Surrogate-model predictions

R-3 CaSnO3(01-12) on P63/mmc MoTe2(0001) by estimated r2SCAN+rVV10 -> ideal work of separation 0.39 J/m2
Fm-3m PtSn2(110) on Pm-3m KMgH3(110) by estimated r2SCAN+rVV10 (remark: this method failed a lab check: work of separation) -> ideal work of separation 0.73 J/m2
HgF2(111) with a VNi3(001) overlayer by estimated r2SCAN+rVV10 (remark: this method failed a lab check: work of separation) -> ideal work of separation 3.26 J/m2
c-BN(111)A with a TmTl(111) overlayer by estimated r2SCAN+rVV10 (remark: this method failed a lab check: work of separation) -> ideal work of separation 3.06 J/m2
Pnma Nb2C(100) on Fm-3m NdTe(100) by estimated r2SCAN+rVV10 -> ideal work of separation 2.01 J/m2
F-43m YPtSb(110) on Pnma CaSnO3(100) by estimated r2SCAN+rVV10 -> ideal work of separation 1.6 J/m2
interface between Os(0001) and YAlO3(010) by estimated r2SCAN+rVV10 (remark: this method failed a lab check: a work of adhesion's change between two substrates) -> ideal work of separation 2.16 J/m2
AlInP2(112) [zincblende (110)] with a ZnSe(110) overlayer by estimated r2SCAN+rVV10 -> ideal work of separation 1.54 J/m2
Sr(111) on YVO4(100) (zircon structure) by estimated r2SCAN+rVV10 (remark: this method failed a lab check: a work of adhesion's change between two substrates) -> ideal work of separation 1.34 J/m2
KCuO2(110) with a Ti2O(01-11) overlayer by estimated r2SCAN+rVV10 (remark: this method failed a lab check: work of separation) -> ideal work of separation 4.65 J/m2
LiAlSi(110) with a PtP2(110) overlayer by estimated r2SCAN+rVV10 -> ideal work of separation 2.36 J/m2
BaMg2Bi2(0001) with an YSi(010) overlayer by estimated r2SCAN+rVV10 (remark: this method failed a lab check: work of separation) -> ideal work of separation 1.4 J/m2
ScAlN2(100) [wurtzite (11-20)] with a NiSb(10-10) overlayer by estimated r2SCAN+rVV10 (remark: this method failed a lab check: work of separation) -> ideal work of separation 0.87 J/m2
cubic GaN(110) with a Hf2Si(001) overlayer by estimated r2SCAN+rVV10 (remark: this method failed a lab check: work of separation) -> ideal work of separation 3.49 J/m2
YPd3(100) with a Zr2InN(0001) overlayer by estimated r2SCAN+rVV10 -> ideal work of separation 4.7 J/m2
Fm-3m SrCl2(111) on R-3m Ca2PI(0001) by estimated r2SCAN+rVV10 -> ideal work of separation 0.19 J/m2
P63mc AlN(11-20) on R-3c IrF3(01-12) by estimated r2SCAN+rVV10 -> ideal work of separation 2.44 J/m2
AgGaS2(101) with a V8N(110) overlayer by estimated r2SCAN+rVV10 (remark: this method failed a lab check: work of separation) -> ideal work of separation 3.17 J/m2
Pt2Te3(0001) with a LaH2(111) overlayer by estimated r2SCAN+rVV10 -> ideal work of separation 1.76 J/m2
rhombohedral BaTiO3(11-20) with a trigonal La2O3(0001) overlayer by estimated r2SCAN+rVV10 -> ideal work of separation 1.45 J/m2
InN(11-20) with a ThP(100) overlayer by estimated r2SCAN+rVV10 (remark: this method failed a lab check: work of separation) -> ideal work of separation 2.68 J/m2
Fd-3m NdMg2(100) on Pm-3m RuAl(110) by estimated r2SCAN+rVV10 -> ideal work of separation 3 J/m2
Mg(0001) with a TaSi2(0001) overlayer by estimated r2SCAN+rVV10 -> ideal work of separation 2.15 J/m2
BaO(100) with a La4Ti3O12(10-14) overlayer by estimated r2SCAN+rVV10 -> ideal work of separation 0.83 J/m2